Machine-learning estimates, not calculations

Compound & Space group & System & Method & Result \\
\hline
monoclinic HfO$_{2}$ & P2$_{1}$/c & Ta$_{\mathrm{Hf}}$–Li$_{\mathrm{i}}$ center & surrogate DFT-HSE06 & pair binding energy for (Ta$_{\mathrm{Hf}}$–Li$_{\mathrm{i}}$)$^{+2}$ formed from Ta$_{\mathrm{Hf}}^{+1}$ + Li$_{\mathrm{i}}^{+1}$ (positive if bound) -0.13 eV \\
4H-SiC & P6$_{3}$mc & Bi$_{\mathrm{Si}}$–P$_{\mathrm{C}}$ center & ML-DFT-HSE06 & pair binding energy for neutral pair from neutral constituents (positive if bound) 1.48 eV \\